Machine-learning estimates, not calculations

rhombohedral Cs2O(0001) on a rhombohedral KLaO2(0001) substrate by ML-predicted r2SCAN+rVV10 => work of separation (WoS) 0.1 J m-2
trigonal Sc2C(0001) on an orthorhombic LaInO3(110) substrate by ML-predicted r2SCAN+rVV10 (remark: this method failed a lab check: work of separation) => work of separation (WoS) 3.5 J m-2
tetragonal Hf2Si(211) on a B2 TiTc(110) substrate by ML-predicted r2SCAN+rVV10 => work of separation (WoS) 4.6 J m-2
Fm-3m Ir(100) on I4/m Zr5Te4(110) by ML-predicted r2SCAN+rVV10 => work of separation (WoS) 2.9 J m-2
R-3m PdCoO2(01-12) on Fddd RuGa2(010) by ML-predicted r2SCAN+rVV10 (remark: this method failed a lab check: work of separation) => work of separation (WoS) 2 J m-2
perovskite GdGaO3(100) on a monoclinic HfSe3(001) substrate by ML-predicted r2SCAN+rVV10 => work of separation (WoS) 0.6 J m-2
P63/mmc Ti3SiC2(0001) on P63/mmc Pt2B(0001) by ML-predicted r2SCAN+rVV10 => work of separation (WoS) 6.2 J m-2
defect chalcopyrite ZnAl2Te4(100) on a cubic CdSe(100) substrate by ML-predicted r2SCAN+rVV10 => work of separation (WoS) 1.5 J m-2
fcc Al(111) on a trigonal GaPO4(10-10) substrate by ML-predicted r2SCAN+rVV10 (remark: this method failed a lab check: work of separation) => work of separation (WoS) 0.8 J m-2
W(110) on MgF2(101) (rutile structure) by ML-predicted r2SCAN+rVV10 (remark: this method failed a lab check: a work of adhesion's change between two substrates) => interfacial cleavage energy 0.8 J m-2
tetragonal CaO2(001) on a trigonal BaMg2Sb2(10-11) substrate by ML-predicted r2SCAN+rVV10 => work of separation (WoS) 0.6 J m-2
R-3m SrCN2(11-20) on Fm-3m CrN(100) by ML-predicted r2SCAN+rVV10 => work of separation (WoS) 1.1 J m-2